Properties predicted by machine learning (not calculations).

Compound & Symmetry & Case & Theory & Remark & Result \\
\hline
K7DyW2I4O9 & P2/c & - & ML-HSE06 & - & electronic part of the relative permittivity (ε_el) 2.94 \\
barium fluoride (110) on a CaMg2As2(0001) substrate & - & - & ML-r²SCAN+rVV10 with HSE06 band edges & - & VBO (BaF2 relative to CaMg2As2) -6.35 eV \\
monolayer WSi2N4 on Ga(010) & - & - & ML-r²SCAN+rVV10 with HSE06 band edges & this method failed a lab check & Schottky barrier Φ_n 1.43 eV \\
K2Pt3US6 & Fmmm & - & ML-r²SCAN+rVV10 & - & hole effective mass 5.6 m0 \\
Cs2PaThS6 & P21 & - & ML-r²SCAN+rVV10 & - & CBM effective mass 13.7 m0 \\
SrCu3Si2 & I4/m & - & ML-PBEsol & - & shear modulus μ 47.1 GPa \\
hafnium disilicide (101) covered by silver(001) & - & - & ML-r²SCAN+rVV10 & this method failed a lab check & interfacial work of separation 2.12 J/m2 \\
Ca3HfO & P4/mmm & (111) surface & ML-r²SCAN+rVV10 & - & WF 3.16 eV \\
LaHf2As & Fm-3m & - & ML-r2SCAN & - & shear modulus μ 33.0 GPa \\
lanthanum aluminate (10−10) covered by ruthenium(0001) & - & - & ML-r²SCAN+rVV10 with HSE06 band edges & - & Schottky barrier Φ_n 2.08 eV \\
Ca3Mg2MnGa2Fe & P3m1 & - & ML-r2SCAN & - & shear modulus μ 26.7 GPa \\
OsSi2 & Cmce & - & ML-r2SCAN & - & electronic part of the relative permittivity (ε_el) 15.6 \\